Surrogate-model predictions

Task: estimate the ML-estimated r2SCAN+rVV10 result for P63/mmc Ti2AlN(0001) on P-3m1 Hf2N2S(0001) (remark: this method failed a lab check: work of separation).
Answer: interfacial work of separation 3.47 J/m2

Task: estimate the ML-estimated r2SCAN+rVV10 result for ZrSi2(010)/body-centered cubic W(110).
Answer: interfacial work of separation 5.15 J/m2

Task: estimate the ML-estimated r2SCAN+rVV10 result for P6222 NbGe2(10-10) on Pbam Ti9Se2(010).
Answer: interfacial work of separation 2.48 J/m2

Task: estimate the ML-estimated r2SCAN+rVV10 result for Pm-3m VTc(110) on Fm-3m TaC(100).
Answer: interfacial work of separation 3.77 J/m2

Task: estimate the ML-estimated r2SCAN+rVV10 result for NiAl(111)/Sr2ZnN2(110) (remark: this method failed a lab check: work of separation).
Answer: interfacial work of separation 2.15 J/m2

Q: What does ML-estimated r2SCAN+rVV10 give for Cd(0001) deposited on anti-anatase-structured Mo2N(101) (remark: this method has passed no lab check, and failed one on pairs that react)?
A: The interfacial work of separation is 1.77 J/m2.

Q: What does ML-estimated r2SCAN+rVV10 give for Ta2Ni(110)/PaAs(100)?
A: The interfacial work of separation is 3.68 J/m2.

Task: estimate the ML-estimated r2SCAN+rVV10 result for I4/mcm Mo2B(211) on I4/mmm Ba2ZrO4(001) (remark: this method failed a lab check: work of separation).
Answer: interfacial work of separation 1.22 J/m2